Estimated by a model fitted to DFT

According to surrogate HSE06, substitutional K on the Sn sublattice beside an As atom occupying an O site in alpha-SnO has a neutral complex dissociation energy of 0.6 eV. According to ML-predicted HSE06, the Lu_Ti-Ni_i complex in rutile TiO2 (P42/mnm) has a complex binding energy, Lu_Ti(-1) + Ni_i(0) → Lu_Ti–Ni_i(-1) of 0.14 eV. According to ML-hybrid DFT (HSE06), Be on Hf's site next to interstitial vanadium (V, which isn't a vacancy) in monoclinic HfO2 (P21/c) has a binding energy (positive if they attract) (Be_Hf(-2) + vanadium_i(-1) → Be_Hf–vanadium_i(-3)) of 0.59 eV. According to ML-HSE06, interstitial Na paired with an extra, interstitial Ni atom in germanium has a complex binding energy for total charge +1 of 0.09 eV.